Output of a DFT surrogate for materials that may not exist:

[ML-r2SCAN meta-GGA] amorphous SiO2/HfO2 gate stack with 50% V–50% Zr oxide dipole layer (remark: a learned potential made the glass; this method failed a lab check; the HfO2 is largely crystalline): ΔVth = -0.164 V
[ML-r2SCAN meta-GGA] amorphous SiO2/HfO2 gate stack with 50% Mg–50% Yb oxide dipole layer (remark: a learned potential made the glass; this method failed a lab check; the HfO2 is largely crystalline): ΔVth = -0.306 V
[ML-r2SCAN meta-GGA] amorphous SiO2/HfO2 gate stack with 75% Pm–25% Dy oxide dipole layer (remark: a learned potential made the glass; this method failed a lab check; the HfO2 is largely crystalline): ΔVth = -0.515 V
[ML-r2SCAN meta-GGA] amorphous SiO2/HfO2 gate stack with 75% Ge–25% Sc oxide dipole layer (remark: a learned potential made the glass; this method failed a lab check; the HfO2 is largely crystalline): ΔVth = -0.074 V